Values estimated by a neural network for materials that may not exist (not first-principles results).

| crystal | symmetry | system | method | remark | result |
|---|---|---|---|---|---|
| NaO4Zn2 | No. 115 | - | ML-r2SCAN+U | - | estimated band gap E_g 0.25 eV |
| VIrTe4 in bilayer form | - | - | ML-r2SCAN+rVV10 | this method failed a lab check | work of adhesion 0.413 J m⁻² |
| Cr5Sr2 | No. 15 | - | ML-r2SCAN | - | shear modulus 23.6 GPa |
| CSnY3 | No. 221 | - | ML-r2SCAN, quasi-harmonic to first order | - | mean linear thermal expansion coefficient at room temperature from r2SCAN 8.6 ×10⁻⁶ K⁻¹ |
| Cs2O7W2 | No. 15 | - | ML-r2SCAN | - | formation energy from the elements -2.37 eV atom⁻¹ |
| AgO12Pb2V3Zn2 | No. 7 | - | ML-r2SCAN+U | without LO-TO splitting | highest phonon wavenumber at q = 0 (without LO–TO splitting) 918 cm^-1 |
| NiSr4Zn3 | No. 25 | (100) face | ML-PBEsol | - | work function 2.64 eV |
| LiBiFe4O8 | P21 | - | ML-r2SCAN+U | - | shear modulus 35.7 GPa |